formula & space group & case & method & remark & result \\
\hline
O$_{4}$TaTb & I4$_{1}$/amd & - & ML-r2SCAN & - & G 46.7 GPa \\
CdMg$_{2}$O$_{3}$ & P3 & - & ML-r2SCAN+rVV10 & - & effective mass of holes 3.03 m_e \\
InK$_{2}$Na$_{3}$S$_{4}$ & P3$_{1}$ & - & ML-r2SCAN & - & electron effective mass m* 0.35 m_e \\
AsO$_{12}$Y$_{6}$ & R$\bar{3}$ & (01$\bar{1}$2) surface & ML-r2SCAN & - & work function φ 5.34 eV \\
B$_{3}$Co$_{3}$Ir$_{2}$W & P31m & - & ML-r2SCAN & - & ΔH$_{f}$ -0.14 eV atom⁻¹ \\
MgZnSe2 & Pmc21 & - & ML-r2SCAN & - & average linear thermal expansion coefficient at 300 K 6.7 ppm/°C \\
Li$_{3}$O$_{5}$Ti$_{2}$ & Immm & (010) surface & ML-RPBE & - & energy of hydrogen adsorption with the revised Perdew–Burke–Ernzerhof (RPBE) functional 0.25 eV \\
HfGa3 on F-terminated diamond(001) & - & - & ML-r2SCAN with HSE06 band edges & this method failed a lab check & n-type SBH 0.89 eV \\